amorphous Si57Ge30W13 oxide was studied in ML-r2SCAN (remark: a learned potential made the glass), where its static relative permittivity ε$_r$ equals 4.87.